ML estimates for materials that may not exist:

Formula & Symmetry & Method & Highest polar longitudinal frequency [cm-1] \\
\hline
Ni2Bi2Sb3Mo3F30 & P-1 & ML-r2SCAN+U and HSE06 & 643 \\
Rb$_3$MgH$_5$ & I4/mcm & ML-r2SCAN and HSE06 & 1335 \\
Sr2AlSbO5 & P-6c2 & ML-DFT (r2SCAN) & 883 \\
ZnIn2SeS3 & Cmcm & ML-DFT (r2SCAN) & 353 \\
CaHgO$_2$ & I4$_1$/acd & ML-DFT (r2SCAN) & 641 \\
ordered K$_6$Cd$_{1.5}$Hg$_{1.5}$Ga$_2$Te$_6$ & P$\bar{4}$ & ML-r2SCAN and r2SCAN+rVV10 & 206 \\
Ga2CrTeO8 & Cm & ML-r2SCAN and HSE06 & 849 \\
Al$_2$ZrO$_5$ & Cmcm & ML-DFT (r2SCAN) & 921 \\
La3Nb3NClO10 & P-1 & ML-DFT (r2SCAN) & 950 \\
VPb$_2$SF$_7$ & P2$_1$/c & ML-r2SCAN+rVV10 and r2SCAN & 648 \\
CsTlTe & Pnma & ML-DFT (r2SCAN) & 131 \\
Cs$_3$InS$_3$ & C2/m & ML-r2SCAN+rVV10 and r2SCAN & 341 \\
BiSnF3 & Cm & ML-r2SCAN+rVV10 and r2SCAN & 439 \\
Pb$_3$SCl$_3$Br & P1 & ML-r2SCAN+rVV10 and r2SCAN & 308 \\
ordered Sr$_3$Sn$_{0.125}$Ge$_{0.875}$O$_5$ & Imm2 & ML-r2SCAN and HSE06 & 808 \\
Zr2Te3S3 & C2/m & ML-r2SCAN+rVV10 and r2SCAN & 384 \\
barium magnesium diphosphate & P$\bar{1}$ & ML-DFT (r2SCAN) & 1237 \\
ordered CdTe$_{0.5}$S$_{0.5}$ & P$\bar{4}$2$_1$m & ML-DFT (r2SCAN) & 278 \\
Cs$_2$PbZn$_2$Se$_4$ & C2/m & ML-r2SCAN+rVV10 and r2SCAN & 226 \\
Sr$_2$Pd(SO$_4$)$_2$ & C2/m & ML-DFT (r2SCAN) & 1200 \\
Mg$_{14}$ZnCuO$_{16}$ & Pmmm & ML-r2SCAN+U and HSE06 & 723 \\
MgAl$_2$ZnS$_2$O$_3$ & P3m1 & ML-r2SCAN+rVV10 and r2SCAN & 861 \\
YTiO$_3$ & Pnma & ML-PBEsol+U & 673 \\
KSiGe$_3$BiMo$_4$O$_{22}$ & Cc & ML-DFT (r2SCAN) & 1033 \\